Surrogate-model predictions for real and hypothetical materials (not simulated directly).

We ran ML-r2SCAN meta-GGA on the silicon–potassium anti-site defect pair in monoclinic K2SiO3 in P21/c (charge: 0) and found that its formation energy of a close antisite pair is 5.16 eV.
We ran ML-r2SCAN meta-GGA on Ag with Sb in solid solution (700 K) and found that its free energy of grain boundary segregation is -0.16 eV.
When glassy Ge–Te–Se (20 at.% Ge, 42 at.% Te and 38 at.% Se) is calculated with ML-r2SCAN+rVV10 (remark: a learned potential made the glass), the per-atom formation energy is -0.04 eV atom⁻¹.
We ran ML-r2SCAN meta-GGA on a (010)-oriented surface of monoclinic Ca8NiPd2 in Cm and found that its ΔE_H* (r2SCAN) is -0.79 eV.
We ran ML-r2SCAN meta-GGA on rhombohedral Dy2YbTe in R-3m and found that its B0 is 45.9 GPa.
When the rhombohedral BaSnF6(10-10)/hexagonal ZnS(0001)A [4H polytype] interface is calculated with ML-r2SCAN+rVV10 (remark: this method failed a lab check), the interface separation energy is 0.53 J/m².
When the (120) surface of Fe2Ta3Os3 in Ibam is calculated with ML-r2SCAN meta-GGA, the work function is 4.38 eV.
We ran ML-r2SCAN+rVV10 on a film of CuPd(110) on Si-terminated RuSi(111) (caesium chloride type) (remark: this method failed a lab check) and found that its work of interfacial separation per unit area is 3.35 J/m².
When glassy Si–As–Sb–Se (41 at.% Si, 23 at.% As, 21 at.% Sb and 15 at.% Se) is calculated with ML-r2SCAN+rVV10 (remark: a learned potential made the glass), the per-atom formation energy is 0.03 eV atom⁻¹.
When monoclinic ordered ScSi1.5Ge0.5AgS6 in P21/c (at T = 300 K) is calculated with ML-r2SCAN+rVV10, the lattice thermal conductivity κ_pure of isotopically pure material is 0.82 W/mK.
We ran ML-r2SCAN meta-GGA on a (10-17)-oriented surface of rhombohedral Ru2W5 in R-3m and found that its work function is 4.63 eV.
When monoclinic Mg2Si3O8 in C2/m is calculated with ML-DD-r2SCANH with spin-orbit coupling, the predicted E_gap is 9.49 eV.